Values estimated by a neural network for materials that may not exist (not first-principles results):

- C10H22Br2As10NiS2 (P-1): ML-r2SCAN+rVV10 atomisation energy per atom 3.8 eV/atom
- Ga2InK3Sn (I-42d): ML-r2SCAN atomisation energy per atom 2.2 eV/atom
- GaMg2Mn4Rh5Si2 (P-4m2): ML-r2SCAN atomisation energy per atom 4.6 eV/atom
- Al4Ba4MoPt4Zn3 (F-43m): ML-r2SCAN atomisation energy per atom 4.0 eV/atom
- AlBiScTe3 (P-3m1): ML-r2SCAN atomisation energy per atom 3.5 eV/atom
- BeFPSr (Pmmm): ML-r2SCAN atomisation energy per atom 4.5 eV/atom
- Ga5Hf9LaNi8Zn12 (C2/m): ML-r2SCAN atomisation energy per atom 4.1 eV/atom
- TlIn5O8 (C2/m): ML-r2SCAN+rVV10 atomisation energy per atom 4.4 eV/atom
- C30H8F10N4 (P-1): ML-r2SCAN+rVV10 atomisation energy per atom 5.7 eV/atom
- HfIrZr2 (Cmcm): ML-r2SCAN atomisation energy per atom 6.8 eV/atom
- Cs6Ag3Nb2SbTe8Se4 (Fddd): ML-r2SCAN+rVV10 atomisation energy per atom 3.4 eV/atom
- K2AgO(NO3) (Pca21): ML-r2SCAN atomisation energy per atom 3.5 eV/atom